Q: What does ML-r2SCAN+rVV10 give for bilayer MgMoTeO6 (remark: this method failed a lab check)?
A: The work of separation is 0.513 J/m².

Q: What does ML-r2SCAN with HSE06's shift give for amorphous Ga–In–Se–S (14 at.% Ga, 13 at.% In, 8 at.% Se and 65 at.% S) (remark: a learned potential made the glass; this method failed a lab check)?
A: The estimated Tauc gap is 1.88 eV.

Q: What does ML-r2SCAN+rVV10 give for a-Se0.52Sb0.37Ge0.11 (remark: a learned potential made the glass)?
A: The density is 5.15 g/cm³.

Task: estimate the ML model of a learned potential result for a-Si0.49Sr0.39Al0.07Ta0.05O1.6.
Answer: density 3.61 g/cm³

Task: estimate the ML-DFT-r2SCAN result for Sc2WO6 (space group Cmcm).
Answer: electronic permittivity 4.94

Task: estimate the ML-DFT-r2SCAN result for a (010) slab of Ti3Ga2Sb (space group Pbcm, orthorhombic).
Answer: surface energy 1.27 J/m2

Task: estimate the ML-HSE06+SOC result for Si0.65625Ge0.34375/Si0.1875Ge0.8125 on Si0.75Ge0.25(001) (remark: this method failed a lab check).
Answer: electron barrier from the first layer into the second 0.20 eV

Q: What does ML-r2SCAN+rVV10 give for neutral V(O) in Ca2Sb2O5 (space group P21/c, monoclinic) (O-rich)?
A: The formation energy is 3.78 eV.

Task: estimate the ML-DFT-r2SCAN result for Ni2GaS3 (space group Cc, monoclinic).
Answer: shear modulus 31.4 GPa

Q: What does an ML model of a dielectric-dependent hybrid+SOC give for the La0.5Bi0.5Ga0.25Sc0.75O3/SrHfO3 heterojunction, (001) orientation, at the in-plane lattice constant of Ba0.5Ca0.5HfO3 (remark: this method failed a lab check)?
A: The hole barrier from the first layer into the second is 1.11 eV.

Task: estimate the ML-DFT-r2SCAN result for ZnH40C20N18 (space group Pm, monoclinic) (temperature: 300).
Answer: mean lattice thermal conductivity with one isotope of each element at 300 K by the Boltzmann equation in r2SCAN 1.21 W/(m K)

Q: What does ML-DFT-r2SCAN give for Ir3Nb on amorphous SiO2 (remark: a learned potential made the glass)?
A: The unrelaxed work of separation is 1.08 J/m².

Q: What does ML-DFT-r2SCAN give for Na3BaNi4O12 (space group C2/m)?
A: The phonon-limited resistivity at 300 K is 82 μΩ cm.

Task: estimate the ML-r2SCAN+rVV10 result for amorphous Si43Ge37Al20 oxide (remark: a learned potential made the glass).
Answer: formation energy -2.52 eV/atom

Task: estimate the ML-r2SCAN, quasi-harmonic to first order result for Co12Si3Ni10Rh5 (space group P21, monoclinic).
Answer: mean linear thermal expansion at 300 K by r2SCAN 11.1 10⁻⁶/K

Q: What does ML-DFT-r2SCAN give for a (100) slab of Mg3Al3CoCuGe (space group P2221, orthorhombic)?
A: The work function is 4.03 eV.